Machine-learning estimates for known or invented materials:

ML-r2SCAN meta-GGA run on PdTiGe (P-62m) finished: position of the lowest plasmon resonance = 17.3 eV
ML-r²SCAN shifted to the HSE06 gap run on BeAcCeN3 (P21/m) finished: ideal solar cell efficiency for a 0.5 μm thick absorber with direct absorption only = 19.8 %
ML-r2SCAN meta-GGA run on AuNi2Ca4 (R-3m) finished: L* (CIELAB colour) = 80.3
ML-r²SCAN+rVV10 run on GaLiI3Cl (P1) finished: energy separation to the next conduction band = 1.20 eV
ML-r²SCAN+U run on Be3CuO4 (Ima2) finished: bulk modulus = 201 GPa
ML-r2SCAN meta-GGA run on Bi4Al4TeSe6S (P-1) finished: average phonon frequency ⟨ω⟩ = 158 cm^-1
ML-r2SCAN meta-GGA run on Mg15PbSe16 (I-43m) finished: atomic volume = 27.3 Å³ per atom
ML-r2SCAN meta-GGA run on YGa5B6O18 (P-3) finished: Young's modulus = 243 GPa
ML-r²SCAN+U run on MnZnSi2O6 (C2/c) finished: electron density-of-states effective mass = 0.45 mₑ
ML-r2SCAN meta-GGA run on AuPt2Sb (P4/mmm) finished: spectral width of the indefinite-permittivity range = 0.000 eV
ML-r²SCAN+U run on VTi2O5 (P21/m) finished: Young's modulus = 202 GPa
ML-r²SCAN+U run on Zr2NiO5 (Cmmm) finished: C33 = 359 GPa
ML-r2SCAN meta-GGA run on HfRuSi2 (Immm) finished: smallest intraband plasma frequency = 1.88 eV
ML-r2SCAN meta-GGA run on ScPt6In (P4/mmm) finished: C11 = 298 GPa
ML-r²SCAN shifted to the HSE06 gap with spin–orbit coupling run on sodium octahydrotriborate (NaB3H8) (Pmn21) finished: birefringence Δn at 589 nm = 0.056
ML-r2SCAN meta-GGA run on MgRuLaGe2 (I-4m2) finished: ρλ along the most favorable axis = 15.9 ×10⁻¹⁶ Ω m²